Surrogate-model predictions

WSi2 (001) on TiAl (110)
functional: surrogate r²SCAN+rVV10
work of separation W_sep: 3.55 J/m2

Nb2B3 (010) on NbP (101)
functional: surrogate r²SCAN+rVV10
work of separation W_sep: 4.03 J/m2

InGaO3 (11-20) on CuFeO2 (01-12)
functional: surrogate r²SCAN+rVV10
work of separation W_sep: 1.23 J/m2

Pm-3m CuAu3(100) on R-3m RbErO2(0001)
functional: surrogate r²SCAN+rVV10
remark: this method failed a lab check: work of separation
work of separation W_sep: 0.48 J/m2